Values estimated by a neural network (not first-principles results).

hafnium trisulphide in #11, S-site N, growth conditions most conducive to defect formation | ML-r2SCAN+rVV10 with HSE06 band edges (remark: further charges may be stable) | formation energy in the -1 charge state with the Fermi level at the valence band maximum 3.8 eV
CaLuV4Au15O16 in P-3m1 | ML-r2SCAN+U | reflectivity at the dip 27 %
MgCu2N2 in I41/amd, (110) surface | ML-DFT-r2SCAN | predicted surface band gap 0.3 eV
Fe2RuF12 in P-1 | ML-DFT-HSE06 | α_e 18 Å³ per formula unit
Mg5Al2Zn6In2 in #5 | ML-DFT-r2SCAN | unscreened Drude plasma frequency ħω_p 5.7 eV
HgCdS2 in #8 | ML-r2SCAN+rVV10 and r2SCAN | largest electromechanical coupling k_t² 2.8 %
Tc2GaAlGe2 in P4mm | ML-r2SCAN shifted to the HSE06 gap | long-wavelength birefringence 0.3
Ba4S3O10 in #139 | ML-DFT-r2SCAN | longitudinal sound velocity 4.6 km s⁻¹
Mn5O8 in #31, (110) face, from the bulk band edges | ML-DFT-HSE06 | E_vac − E_CBM 4.7 eV
MgMn2Fe5N2 in #12 | ML-DFT-r2SCAN | maximum spin moment within an atomic sphere 3.2 μB
YBiTe in #129 | ML-DFT-HSE06 | predicted energy gap including spin-orbit interaction 0.0 eV
Sr7CaCe16S32 in Pnma, at 300 K | ML-r2SCAN+U | wavenumber below which vibrational modes carry 50% of the heat current 36 1/cm
RbTaCl6 in #148 | ML-r2SCAN+rVV10 | E_coh 4.0 eV per atom
RhBiS in #198 | ML-DFT-r2SCAN | intensity of the strongest IR band 380 km/mol
CsBiMo2O8 in Pmm2 | ML-r2SCAN+SOC | CB spin splitting 77 meV
Tl4SnGe2Te3S4 in P-1 | ML-r2SCAN+SOC | energy separation of the spin-split valence bands 0.0 meV
film of cubic ZnSe(110) on hexagonal Al5C3N(0001), coincidence cell 2 | ML-r2SCAN+rVV10 | interface dipole 0.7 eV
Sr3Ac3CrB2O9 in Cm | ML-DFT-r2SCAN | zero-point energy correction 63 meV atom⁻¹
Mg4RhCd in #216 | ML-DFT-r2SCAN | elastic anisotropy (universal index) 0.07
monoclinic HfO2(11-1)/hexagonal AgCoO2(0001) heterostructure, coincidence cell 2 | ML-r2SCAN+rVV10 with HSE06 band edges | electron barrier from AgCoO2 into HfO2 -0.2 eV
Ca2Y12Co2Cu in #143 | ML-DFT-r2SCAN | optical dielectric constant (imaginary part, 633 nm) 17
C6H4KNO3 in #19 | ML-DFT-r2SCAN | specific isochoric heat capacity c_v at T = 298 K 0.95 J g⁻¹ K⁻¹
Rh6GaAl5 in #65 | ML-DFT-r2SCAN | ε″ (interband, 3 eV) 12
Ag2Te3Pt3Br7 in #8 | ML-r2SCAN+rVV10 | first (lowest) plasmon energy 11 eV
In0.375Ga0.625As0.3125P0.6875/AlxGa1−xP (x = 0.25) heterojunction on a (001) AlAs0.5625P0.4375 substrate | ML-HSE06+SOC | predicted E_g(In0.375Ga0.625As0.3125P0.6875) 1.7 eV
Na5CaGa3SiSe10 in #146 | ML-DFT-r2SCAN | E_g (r2SCAN, no SOC) 2.6 eV
Al3Ru in Immm | ML-DFT-r2SCAN | net spin moment 0.00 Bohr magnetons per atom
Ti4Pa4Mo3 in #12 | ML-DFT-r2SCAN | reflectivity at 450 nm 58 %
SnW17Se36 in #187 | ML-r2SCAN+rVV10 | predicted E_g^dir 0.5 eV
Sn3Ge20 in #223 | ML-r2SCAN shifted to the HSE06 gap | direct absorption onset at α = 10 μm⁻¹ 1.6 eV
Zn2Co3Ga in #123 | ML-DFT-r2SCAN | reflectivity at 633 nm 54 %
Ca6Ge in P4/nmm | ML-DFT-r2SCAN | E_coh 2.5 eV per atom